Machine-learning estimates, not calculations

polar orthorhombic HfO2 (space group Pca21), substitutional W on the Hf site next to one Fe atom in an interstitial position; estimated HSE06; reaction energy gain for W_Hf(-2) + Fe_i(0) → W_Hf–Fe_i(-2) 0.98 eV
4H-SiC (space group P63mc), Ag_C substitution next to substitutional Mo on the Si sublattice; estimated HSE06; binding energy (positive if they attract) (Ag_C(-2) + Mo_Si(0) → Ag_C–Mo_Si(-2)) 1.85 eV